Machine-learning estimates, not calculations

Ag on Si's site next to Ag on Si's site in diamond cubic Si (space group Fd-3m) was studied in ML-predicted HSE06, where its neutral binding energy equals 1.71 eV.
A nearest-neighbor pair of interstitial O and In substituting for Al in wurtzite AlN was studied in ML-predicted HSE06, where its binding energy (attraction positive) for In_Al(0) + O_i(+1) → In_Al–O_i(+1) equals -0.01 eV.